Estimated by a model fitted to DFT

Task: estimate the ML-predicted HSE06 result for the (K_i + Si_Hf) complex in monoclinic HfO2.
Answer: binding energy of the complex for (Si_Hf-K_i)⁻ from Si_Hf²⁻ + K_i⁺ (> 0 is attractive) 1.38 eV

Task: estimate the ML-HSE06 result for the (Pt_Si + Ge_C) complex in 4H-SiC (P63mc, no. 186).
Answer: binding energy of the complex for Fermi level in the middle of the gap (> 0 is attractive) 0.54 eV